Estimates, from a fitted model

For each compound: ML-estimated elastic stiffness c_13 [GPa]; ML-estimated thermal conductivity [W/(m K)]; ML-estimated bulk modulus [GPa]; ML-estimated volume per atom [Å³]
In₀.₀₅Ga₀.₉₅AgS₂ = 58, 1.12, 64, 21
PNbFe2O8 = 104, 3.74, 121, 12.3
MnFe14Co2 = 132, 46.0, 151, 11.9
NaSmF₄ [I4₁/a, tetragonal] = 45.0, 3.81, 67, 13.5
Co₃Br₂ = 15.9, 4.64, 30.6, 19.0
Mg₇N₂F₈ = 61, 8.8, 104, 10.6
SeO = 9.5, 3.74, 18.6, 18.8
Si₃P₄ = 41.6, 12.0, 69, 19.0
Zn₂Cr = 60, 18.2, 96, 14.2
Y3Si2 = 40.5, 2.50, 77, 24
Mo5O3 = 198, 13.8, 274, 12.0
TiSiO₄ = 136, 6.1, 173, 10.8
Nb₀.₉₇Ta₀.₀₃As = 118, 10.9, 177, 17.3
AgS3 = 19.9, 0.77, 22.8, 22
Al₄FeY₂P₂ = 58, 10.4, 100, 17.7
ZnMg₂SiGe₂O₉ = 78, 2.76, 121, 11.1
F2 = 2.73, 2.33, 4.01, 15.2
TiB1.87O0.1 = 96, 71, 244, 8.6
Mn₂Cs₃Cl₇ = 10.5, 0.84, 19.1, 30